- BaSi6 on a Si(100) substrate, with interfacial Sn: ML-r2SCAN meta-GGA specific interfacial energy 0.17 J/m^2